Approximate values: calculated results with some random noise added.

For HfGe₂(010) [Cmcm] on Bi₂GeO₅(100) [Cmc2₁] (remark: this method failed a lab check: a barrier's change between two metals on one substrate), the Schottky barrier Φp expected from approximate r2SCAN+rVV10 with HSE06 band edges is about 3.24 eV.
For migration of the Ga_Ru–V_Ru pair in Ru, the approximate r2SCAN diffusion activation energy is about 4.4 eV.
The entry for Si on Zn's site next to a vacancy of Zn in wurtzite ZnO (P63mc) records the approximate HSE06 binding energy for Fermi level at the conduction band minimum (positive means attraction) as 2.2 eV.
With exchange and correlation described by approximate r2SCAN, the segregation energy per defect for the Cu Σ19(116) GB with C segregated interstitially to sites 1 and 3 and substitutionally to the large-volume site is about -1.1 eV.
For diffusion of interstitial H in β-Ga₂O₃ (C2/m, no. 12, +1 charge state), the upper-bound migration energy Em parallel to the (0 0 1) plane at the approximate r2SCAN level of theory is 1.7 eV.
This section concerns Fm-3m Ag(111) on R-3 BiI3(0001) (remark: this method failed a lab check: a barrier's change between two metals on one substrate), whose Schottky barrier Φp in approximate r2SCAN+rVV10 with HSE06 band edges is 2.5 eV.
Approximate r2SCAN predicts the (+/-) defect level above the top of the valence band for a complex of Hf-site Sr and the H interstitial in monoclinic ordered Hf₀.₅Zr₀.₅O₂ (Pc, no. 7, ordered alloy structure) (remark: the host may rearrange around Sr_Hf–H_i(+1)) to be 0.09 eV.
Next is Mg on Zr's site in monoclinic ZrO2 (P21/c) (remark: the host may rearrange around Mg_Zr(+2); the host may rearrange around Mg_Zr(+1)), where approximate HSE06 puts the (2+/+) defect level below the bottom of the conduction band at about 5.3 eV.
Note on a complex of O-site C and Al-site Y in alpha-Al₂O₃ (remark: the host may rearrange around C_O–Y_Al(+2)): binding energy for C_O²⁺ + Y_Al⁰ → (C_O–Y_Al)²⁺ (positive means attraction) with approximate r2SCAN is 0.6 eV.
The energy barrier for migration within the (0 0 1) plane obtained with approximate HSE06 for diffusion of interstitial Li in 4H-SiC (P6₃mc, no. 186, +1 charge state) is 1.75 eV.
This section concerns B₆P(101̄1) [R3̄m] grown on Cs₂HgO₂(001) [I4/mmm], whose CBO (B₆P − Cs₂HgO₂) in approximate r2SCAN+rVV10 with HSE06 band edges is -1.91 eV.
According to approximate HSE06, the (-/3-) defect level above the top of the valence band for a complex of Hf-site Ta and Hf-site Y in ferroelectric orthorhombic HfO₂ (remark: some electrons of Ta_Hf–Y_Hf(-3) may be the host's own) equals 5.29 eV.
The table lists the approximate r2SCAN solute energy within AlN referenced to that within GaN for Cu as an interstitial at the interface of AlN on GaN(0001) (2.85×10¹⁴ per cm²) as 0.89 eV.
Approximate HSE06 | a complex of S-site O and a S-site vacancy in molybdenite (MoS₂) (P6₃/mmc, no. 194) | binding energy for Fermi level in the middle of the gap (positive means attraction) | -0.21 eV
The approximate r2SCAN segregation energy per defect for a Σ17(410) Cu grain boundary co-doped with C (interstitial site 2 + open substitutional site) and S (tight substitutional site) is about -1.4 eV.
Question: For Li₂S(111) [Fm3̄m]/Bi₄O₇(010) [P1̄], what is the interfacial work of separation in approximate r2SCAN+rVV10? Answer: 0.95 J/m².
Q: What is the approximate HSE06 energy of the impurity replacing As in the third atomic layer of GaAs with respect to the main interface site for Te replacing As at the interface between AlAs and the GaAs(001) substrate (incorporated dose: 1.56x10^14 at/cm2)? A: about 0.07 eV.
